Estimated by a model fitted to DFT

Calculations on NiGe(111) (MnP structure) covered by La(111) with ML-estimated r²SCAN+rVV10 (remark: this method has passed no lab check, and failed one on pairs that react) yield a work of separation of 2.7 J m⁻². Calculations on cubic ZnS(110) with a CaCO3(10-14) overlayer with ML-estimated r²SCAN+rVV10 yield a work of separation of 0.43 J m⁻². Calculations on NbB(010) with a NiMnSb(110) overlayer with ML-estimated r²SCAN+rVV10 yield a work of separation of 3.5 J m⁻². With ML-estimated r²SCAN+rVV10, we obtain for V2AlC(0001) with a MoGe2(101) overlayer a work of separation of 4.45 J m⁻². With ML-estimated r²SCAN+rVV10, we obtain for Sc3InN(100) with a RuO2(110) overlayer a work of separation of 4.71 J m⁻². Calculations on SrV2O6(100) with a RuAl(111) overlayer with ML-estimated r²SCAN+rVV10 (remark: this method failed a lab check: work of separation) yield a work of separation of 0.99 J m⁻². With ML-estimated r²SCAN+rVV10, we obtain for SrCaGe(001) with a PdAs2(111) overlayer (remark: this method failed a lab check: work of separation) a work of separation of 1.77 J m⁻². With ML-estimated r²SCAN+rVV10, we obtain for ThSe2(100) with a ZrB2(10-11) overlayer (remark: this method failed a lab check: work of separation) a work of separation of 1.17 J m⁻².